However they are worded, all statements below give machine-learned estimates of the named method's results, not calculations or measurements. Some random noise has been added.

As for a Vac<sub>Si</sub>-Fe<sub>Si</sub> pair in β-Si<sub>3</sub>N<sub>4</sub>, the binding energy (positive if they attract) (between neutral defects) with ML-estimated HSE comes out at about 3.0 eV.
For the pair binding energy for neutral defects (isolated defects minus complex) of Bi on C's site next to H on C's site in 4H-SiC (P63mc), ML-estimated HSE yields 3.89 eV.
In this work, the binding energy of the complex (neutral pair from neutral constituents, isolated defects minus complex) for interstitial B next to interstitial Mn in wurtzite GaN (P63mc) at the ML-estimated HSE level is 1.74 eV.
The ML-estimated HSE number for the binding energy (positive if they attract) (between neutral defects) of a vacancy of As next to interstitial Al in zinc-blende AlAs (F-43m) is 2.5 eV.
Note on Ag on In's site next to interstitial C in bixbyite In2O3 (Ia-3): association energy (neutral pair from neutral constituents, positive means attraction) with ML-estimated HSE is about 2.4 eV.
